Properties predicted by machine learning for known or invented materials (not calculations)

We ran ML-r2SCAN meta-GGA on Ga8 Rh1 Sc2 (P4/mmm) and found that its plasma frequency is 5.19 eV.
We ran ML-r2SCAN, from the Fermi surface on Mg2SiIr2S2 (P-3m1) and found that its mean plasma frequency is 3.91 eV.
We ran ML-r2SCAN meta-GGA on Ca2MgGa6 (P-3m1) and found that its plasma frequency is 5.10 eV.
When In8MnSn2 (C2/m) is calculated with ML-r2SCAN meta-GGA, the plasma frequency is 4.92 eV.
When Fe2 Ir9 Sb1 (P4/mmm) is calculated with ML-r2SCAN meta-GGA, the plasma frequency is 3.30 eV.
When Zn2CrTaSe6 (R3) is calculated with ML-r2SCAN meta-GGA, the plasma frequency is 0.32 eV.
We ran ML-r2SCAN meta-GGA on Al1 Si5 Y3 (P-62m) and found that its plasma frequency is 4.28 eV.
We ran ML-r2SCAN meta-GGA on B6 Ir12 Y1 (R-3m) and found that its plasma frequency is 3.07 eV.
When In1 Si1 Sn1 (P6₃/mmc) is calculated with ML-r2SCAN meta-GGA, the plasma frequency is 7.57 eV.
We ran ML-r2SCAN meta-GGA on C1 Sc3 Se2 (C2/m) and found that its plasma frequency is 3.26 eV.
We ran ML-r2SCAN meta-GGA on Ac1 Ga7 Mn1 Pd5 Y2 (C2) and found that its plasma frequency is 2.96 eV.
When PdCo2Al3 (Cmcm) is calculated with ML-r2SCAN meta-GGA, the plasma frequency is 3.91 eV.
We ran ML-r2SCAN meta-GGA on KCaAu10 (Pmmm) and found that its plasma frequency is 5.45 eV.
When C1 Ir1 Rh1 (Imm2) is calculated with ML-r2SCAN meta-GGA, the plasma frequency is 6.57 eV.
When Ag6 Al1 Mg5 (Immm) is calculated with ML-r2SCAN meta-GGA, the plasma frequency is 7.22 eV.
We ran ML-r2SCAN meta-GGA on Ga48 Pd3 Pt1 Sc16 (Im-3m) and found that its plasma frequency is 2.85 eV.
When RhFe3Sb8 (R-3) is calculated with ML-r2SCAN meta-GGA, the plasma frequency is 1.61 eV.
We ran ML-r2SCAN meta-GGA on Bi4 H1 Ir1 (C2/m) and found that its plasma frequency is 3.48 eV.
When Fe1 Zn2 (C2/m) is calculated with ML-r2SCAN meta-GGA, the plasma frequency is 5.68 eV.
When Au4 Ni1 Zn3 (P4/mmm) is calculated with ML-r2SCAN meta-GGA, the plasma frequency is 7.06 eV.
When ScRhCu2 (P42/mmc) is calculated with ML-r2SCAN meta-GGA, the plasma frequency is 3.74 eV.
We ran ML-r2SCAN meta-GGA on Au3 Ir1 Zn4 (P4/mmm) and found that its plasma frequency is 6.75 eV.
When Cu1 Ni1 Rh1 Sb1 (F-43m) is calculated with ML-r2SCAN meta-GGA, the plasma frequency is 5.86 eV.
We ran ML-r2SCAN meta-GGA on Au4 Ga2 Sb1 Y2 Zn1 (I4/mmm) and found that its plasma frequency is 4.82 eV.
We ran ML-r2SCAN meta-GGA on Cu1 Er4 Ru2 (R-3m) and found that its plasma frequency is 3.56 eV.
We ran ML-r2SCAN meta-GGA on CaAg2Al (P63/mmc) and found that its plasma frequency is 5.99 eV.
We ran ML-r2SCAN meta-GGA on Ca1 O3 Os1 (Pm-3m) and found that its plasma frequency is 3.99 eV.
When Ag1 Bi1 Mg1 (I4/mmm) is calculated with ML-r2SCAN meta-GGA, the plasma frequency is 4.83 eV.
We ran ML-r2SCAN meta-GGA on Fe15 Ga1 Ge4 (P-42₁m) and found that its plasma frequency is 4.57 eV.
When Al2 Cr1 V1 W2 (P-3m1) is calculated with ML-r2SCAN meta-GGA, the plasma frequency is 2.92 eV.
We ran ML-r2SCAN meta-GGA on C5 Ge10 Hf10 Mo4 W6 (C2/m) and found that its plasma frequency is 2.20 eV.
We ran ML-r2SCAN meta-GGA on Bi1 La4 Mg4 Ru4 Sc2 (P2/m) and found that its plasma frequency is 2.56 eV.